Properties predicted by machine learning for possibly hypothetical materials (not calculations).

| Compound | Symmetry | Method | Energy of formation [eV/atom] |
|---|---|---|---|
| rhombohedral Bi2 Ge1 Si2 Te3 | R3m | ML-rev-vdW-DF2 | 0.03 |